Learned estimates of DFT results for real and hypothetical materials (not simulated directly):

| Compound | Symmetry | Method | Poisson ratio |
|---|---|---|---|
| Zr3Al2N | P4132 | ML-r²SCAN | 0.236 |
| monoclinic AsP2Se6Ti6 | Pm, monoclinic | ML-r2SCAN+rVV10 | 0.216 |
| cubic Ba3Ca2CuSr2Zn2 | F-43m, cubic | ML-r²SCAN | 0.278 |
| orthorhombic NiS8TeTm2Y8 | Cmmm, orthorhombic | ML-r²SCAN | 0.258 |
| tetragonal MnRhSi2 | P4/mmm, tetragonal | ML-r²SCAN | 0.328 |
| tetragonal MgSb2Sn | P-4m2, tetragonal | ML-r2SCAN+rVV10 | 0.313 |
| tetragonal CrNiPd6 | P4/mmm, tetragonal | ML-r²SCAN | 0.351 |
| tetragonal CsF3ISb | I-42m, tetragonal | ML-r²SCAN | 0.301 |
| Sb4ZrFe5 | P4/mmm | ML-r²SCAN | 0.297 |
| tetragonal AlIn5Ir | P4/mmm, tetragonal | ML-r²SCAN | 0.403 |
| Pr2Fe2Ge2O | C2/m | ML-r²SCAN | 0.261 |
| Ba2HfIrO6 | P4mm | ML-r²SCAN | 0.275 |